La8As3CTe4 in R-3m, rhombohedral by ML-r2SCAN+rVV10 -> absorption cross section per particle volume (C_abs/V) for a small sphere immersed in water, 700 to 1350 nm 10.2 μm²/μm³